Estimated by a model fitted to DFT

ML-estimated HSE06 hybrid DFT run on monoclinic HfO2 (P2_1/c), yttrium–manganese defect pair (Y_Hf–Mn_Hf) finished: binding energy (positive if they attract) (Mn_Hf(0) + Y_Hf(-1) → Mn_Hf–Y_Hf(-1)) = 0.16 eV
estimated HSE06 hybrid DFT run on 4H-SiC, complex of substitutional vanadium on the silicon site and substitutional beryllium on the silicon site finished: binding energy (positive if they attract) (between neutral defects) = 1.45 eV
ML-predicted HSE06 hybrid DFT run on alpha-Al2O3, oxygen–copper defect pair (O_i–Cu_i) finished: binding energy (positive if they attract) (Cu_i(+1) + O_i(0) → Cu_i–O_i(+1)) = 0.6 eV